Machine-learning estimates, not calculations

formula; functional; remark; result
Fm-3m ScB12(111) on P-3c1 Mg4Nb2O9(0001); estimated r²SCAN+rVV10; this method failed a lab check: work of separation; separation work 1.28 J m-2
Ga(010) on MoC(10−10) (tungsten carbide structure); estimated r²SCAN+rVV10; this method has passed no lab check, and failed one on pairs that react; ideal work of separation (W_sep) 2.68 J m-2
tetragonal MoSi2(001) on orthorhombic BaPd(010); estimated r²SCAN+rVV10; -; separation work 1.6 J m-2
L12 Ni3Si(110) on cubic V3Ge(110); estimated r²SCAN+rVV10; -; separation work 6.3 J m-2
δ-Ni2Si(001) on ferroelectric orthorhombic ZrO2(110); estimated r²SCAN+rVV10; this method failed a lab check: work of separation; separation work 2.51 J m-2
trigonal Ti2O(0001) on cubic LaRh2(100); estimated r²SCAN+rVV10; -; separation work 4.32 J m-2
cubic SiC2N4(111) on cubic Na2Se(111); estimated r²SCAN+rVV10; -; separation work 0.94 J m-2
orthorhombic Cs2S3(010) on cubic SrTiO3(100); estimated r²SCAN+rVV10; -; separation work 0.63 J m-2
I41/amd Sn(100) on Pm-3m Ni3Si(110); estimated r²SCAN+rVV10; -; separation work 3.29 J m-2
tetragonal SnO2(110) on 4H SiC(10-10); estimated r²SCAN+rVV10; -; separation work 2.44 J m-2
HfSi(111) (FeB structure)/Be(0001) interface; estimated r²SCAN+rVV10; this method has passed no lab check, and failed one on pairs that react; ideal work of separation (W_sep) 2.72 J m-2
B2 HoMg(100) on rhombohedral Ti8C5(01-12); estimated r²SCAN+rVV10; -; separation work 2.3 J m-2